formula  symmetry  functional  result
Mn6ZnFeMo2C3  P4/mmm  ML-r2SCAN, quasi-harmonic to first order  direction-averaged linear expansion coefficient α_L(300 K) computed with the r2SCAN functional 9 ×10⁻⁶ K⁻¹
C11H14O4  P21  ML-r2SCAN, quasi-harmonic to first order  direction-averaged linear expansion coefficient α_L(300 K) computed with the r2SCAN functional 24 ×10⁻⁶ K⁻¹
VNi2Rh  I-4  ML-r2SCAN, quasi-harmonic to first order  direction-averaged linear expansion coefficient α_L(300 K) computed with the r2SCAN functional 10 ×10⁻⁶ K⁻¹
RaCuScS3  Cmcm  ML-r2SCAN+rVV10  orientation-averaged linear expansion coefficient α(300 K) 14 ×10⁻⁶ K⁻¹
Pd6Ag2BP  R-3  ML-r2SCAN  orientation-averaged linear expansion coefficient α(300 K) 14 ×10⁻⁶ K⁻¹
MgSiO3  P21/c  ML-r2SCAN  orientation-averaged linear expansion coefficient α(300 K) 8 ×10⁻⁶ K⁻¹
Mg3As2  Ia-3  ML-r2SCAN  orientation-averaged linear expansion coefficient α(300 K) 10 ×10⁻⁶ K⁻¹
Fe3CuSiGeAs4  Cm  ML-r2SCAN  orientation-averaged linear expansion coefficient α(300 K) 12 ×10⁻⁶ K⁻¹
Dy9CoSb10Pd2  P3  ML-r2SCAN+rVV10, quasi-harmonic to first order  direction-averaged linear expansion coefficient α_L(300 K) computed with the r2SCAN functional 11 ×10⁻⁶ K⁻¹
Zr6Ta2NbSi2Se7  P63mc  ML-r2SCAN, quasi-harmonic to first order  direction-averaged linear expansion coefficient α_L(300 K) computed with the r2SCAN functional 9 ×10⁻⁶ K⁻¹
ZrTi2S6  P63/mmc  ML-r2SCAN+rVV10  orientation-averaged linear expansion coefficient α(300 K) 16 ×10⁻⁶ K⁻¹
ordered Cd0.5Zn0.5Sb2  F222  ML-r2SCAN+rVV10  orientation-averaged linear expansion coefficient α(300 K) 9 ×10⁻⁶ K⁻¹